Output of a DFT surrogate for materials that may not exist

* orthorhombic CsNaLiBr3 (Cmcm): ML-r2SCAN+rVV10 electron effective mass 0.4 electron masses
* Ba2Sr2Se2SO (Pmmn): ML-r2SCAN+rVV10 predicted band gap 2.5 eV
* rhombohedral Ba3SO6 (R-3), (10-14)-oriented surface: ML-DFT (r2SCAN) ionization energy 3.9 eV
* hexagonal CuAl2SbO6 (P6_3/mcm): ML-hybrid DFT (HSE06) predicted band gap 2.2 eV
* amorphous SiO2/HfO2 stack with an oxide layer whose cations are 75% dysprosium and 25% bismuth: ML-DFT (r2SCAN) (remark: a learned potential made the glass; this method failed a lab check; the HfO2 is largely crystalline) threshold shift -0.52 V
* tetragonal BaNb4O6(100)/cubic gallium nitride (110): ML-r2SCAN+rVV10 with HSE06 band edges (remark: this method failed a lab check) electron barrier 0.8 eV
* monolayer tin diselenide on a copper(110) electrode: ML-r2SCAN+rVV10 unrelaxed work of separation 3.7 J/m²
* monoclinic cadmium pyrovanadate (P2/m), (11-1)-oriented surface: ML-DFT (r2SCAN) surface energy 0.5 J/m²
* amorphous Sc76B20Ca4 oxide: ML-r2SCAN+rVV10 (remark: a learned potential made the glass) density 3.5 g/cm³
* LaAl0.5Lu0.5O3/La0.5Bi0.5InO3 on NaTaO3(001): an ML model of a dielectric-dependent hybrid + SOC (remark: this method failed a lab check) hole barrier from the first layer into the second -0.6 eV
* rhombohedral hydronium nitrate (R-3): ML-r2SCAN+U and HSE06 static dielectric constant 4.3
* Nb3Ga on α-Ga2O3(0001): ML-DFT (r2SCAN) interface energy 0.1 J/m²
* monolayer MoSSe (S side down) on a tantalum nitride (110) electrode: ML-r2SCAN+rVV10 with HSE06 band edges (remark: this method failed a lab check) electron barrier 0.5 eV
* a-Si19.8Pb9.9Al8.4O62: ML-r2SCAN with HSE06's shift (remark: a learned potential made the glass; this method failed a lab check) predicted Tauc gap 4.5 eV
* RbMg3BiTe2 (Pmn21): ML-r2SCAN+rVV10 shear modulus 14 GPa
* triclinic Mn2Fe7NiBi14Pd7O46 (P-1), (001)-oriented surface: ML-r2SCAN+U surface energy 0.9 J/m²
* amorphous Si45Al39Ta16 oxynitride with 6% N: an ML model of a learned potential density 3.4 g/cm³
* rhombohedral Sr4Ca2NdW3N11 (R32), interstitial calcium (Ca_i) diffusion, ion charge: 2, path: the easiest: ML-HSE06 on a learned potential's paths migration barrier 0.6 eV
* cubic OsMn12Pt12Ta7 (Pm-3m): ML-revTPSS formation energy -0.3 eV per atom
* crystalline Ti3Ag on amorphous SiO2: ML-DFT (r2SCAN) (remark: a learned potential made the glass; this method failed a lab check) effective work function 3.8 eV
* a-GaGeSeS (atomic ratio Ga:Ge:Se:S = 51:24:4:21): ML-DFT (r2SCAN) (remark: a learned potential made the glass) static dielectric constant 18
* Ta2AlC–c-BN(001) interface: ML-DFT (r2SCAN) interface energy 3.1 J/m²
* Cm ScAl3N4(010) [wurtzite (11-20)] on P4/mmm CoPt(001): ML-r2SCAN+rVV10 (remark: this method failed a lab check) work of separation 2.8 J/m²
* body-centered cubic niobium(110)/thulium pyrogermanate (001) [P2_1/c]: ML-r2SCAN+rVV10 with HSE06 band edges (remark: this method failed a lab check; 4f levels left out) electron barrier 1.2 eV
* tetragonal platinum monosulfide (P4_2/m), iron interstitial (Fe_i): ML-hybrid DFT (HSE06) (remark: further charges may be stable) transition level above valence band (+1/0) 1.1 eV
* Sm2Mo4O15 (P-1): ML-DFT (r2SCAN) (remark: without LO-TO splitting) highest zone-center phonon 988 cm⁻¹
* NiAs-type cobalt arsenide: ML-DFT (r2SCAN) (remark: without LO-TO splitting) highest zone-center phonon 290 cm⁻¹
* In0.4375Al0.5625As–indium phosphide heterointerface grown on ZnSe0.3125Te0.6875(110): ML-HSE06 + SOC (remark: this method failed a lab check) hole barrier from the first layer into the second 0.2 eV
* orthorhombic Li2Ce3AgSe6 (Pnma), (013)-oriented surface: ML-DFT (r2SCAN) ionization energy 4.1 eV
* ZnSCN (P63mc), F on S's site: an ML model of the study of a defect (r2SCAN, against HSE06's band edges) (remark: further charges may be stable) defect's formation energy in mid-gap, under the growth that favours it 1.5 eV
* monoclinic Zr6Sb2C (C2/m), (010)-oriented surface: ML-DFT (r2SCAN) work function 3.6 eV
* tetragonal ZrFeRh (P4mm), single Rh ↔ Zr site swap, charge: 0: ML-DFT (r2SCAN) energy to exchange two nearby atoms 2.0 eV